Surrogate-model predictions

* P-6m2 MoC(11-20) on I41/amd Sn(110): ML-predicted r²SCAN+rVV10 work of interfacial separation 2.41 J m-2
* tetragonal FePt(001) grown on cubic SrO(100): ML-predicted r²SCAN+rVV10 (remark: this method failed a lab check: work of separation) work of interfacial separation 0.75 J m-2
* tetragonal Nb4N5(100) grown on rhombohedral CuRhO2(10-14): ML-predicted r²SCAN+rVV10 (remark: this method failed a lab check: work of separation) work of interfacial separation 3.45 J m-2
* L12-ordered CuAu3(111) grown on face-centered cubic Pt(100): ML-predicted r²SCAN+rVV10 work of interfacial separation 3.25 J m-2
* cubic TiIr3(110) grown on cubic PbTiO3(100): ML-predicted r²SCAN+rVV10 (remark: this method failed a lab check: work of separation) work of interfacial separation 2.47 J m-2
* cubic CaS(100) grown on trigonal AgScSe2(10-10): ML-predicted r²SCAN+rVV10 work of interfacial separation 0.53 J m-2
* Ir(111)/WO2(100) (tugarinovite type) stack: ML-predicted r²SCAN+rVV10 (remark: this method has passed no lab check, and failed one on pairs that react) work of separation (WoS) 2.04 J m-2
* Be(0001) on Nb2O5(111) (B-type pentoxide structure): ML-predicted r²SCAN+rVV10 (remark: this method failed a lab check: a work of adhesion's change between two substrates) work of separation (WoS) 1.34 J m-2